Task: estimate the ML-r2SCAN+U result for CdMnO8P2 [P-3].
Answer: Curie Weiss temperature 10 K